This document contains no calculations or measurements, only machine-learned estimates of what each named method would give. Some random noise has been added.

ML-estimated r2SCAN predicts the relaxed separation work (lower of the values for leaving the impurity on the film or on the substrate) for Ir(111) bonded to ruthenium diboride-type OsB2(210) with 8.8 F atoms per square nanometre in between (remark: not checked against measurements) to be 0.6 J/m².
The short answer is that the ML-estimated r2SCAN+rVV10 relaxed film-substrate work of separation for Nb(110) on Ta-ended Ta2B(001) (CuAl2 structure) with Cr at a dose of 1.2e15 cm^-2 between them (remark: this method has passed no lab check, and failed one on pairs that react) is 4.68 J/m².
With exchange and correlation described by ML-estimated r2SCAN+rVV10, the relaxed adhesion energy (work per area to split the interface, minimized over which surface keeps the impurity) for a layer of Ru(0001) on a substrate of baryte-type BaSO4(100) with Si at a coverage of 2/3 ML sandwiched between them (remark: this method failed a lab check: a work of adhesion's change between two substrates) is 0.8 J/m².
For a layer of CuAu(101) on a substrate of Nb2C(01-11) (anti-CdI2 structure) with C at a dose of 7.5e14 cm^-2 sandwiched between them (remark: not checked against measurements), we find the ML-estimated r2SCAN relaxed interfacial work of separation to be 1.82 J/m².
The relaxed separation work (lower of the values for leaving the impurity on the film or on the substrate) that ML-estimated r2SCAN assigns to Pt(111) on InTaO4(-111) (wolframite structure) with 6.3 atoms/nm² of C where the two meet (remark: not checked against measurements) is about 0.72 J/m².
For a layer of Pt(001) on a substrate of InTaO4(010) (wolframite structure) with Ti at 1.08 monolayer coverage sandwiched between them (remark: this method failed a lab check: a work of adhesion's change between two substrates), we find the ML-estimated r2SCAN+rVV10 relaxed separation work (lower of the values for leaving the impurity on the film or on the substrate) to be 3.7 J/m².
Evaluating the film-substrate work of separation (including relaxation, with the impurity remaining on the surface where it is more stable) for a film of Co(0001) on fluorite-type CeO2(111) with an amount of F equivalent to 0.64 ML at the interface (remark: not checked against measurements) with ML-estimated r2SCAN gives 0.79 J/m².
Within the ML-estimated r2SCAN approximation, the film-substrate work of separation (including relaxation, with the impurity remaining on the surface where it is more stable) for Pd(001) in contact with β-silicon nitride-type Si3N4(0001) across an interface containing 4.0e14 S atoms per square centimetre (remark: not checked against measurements) takes the value 0.5 J/m².
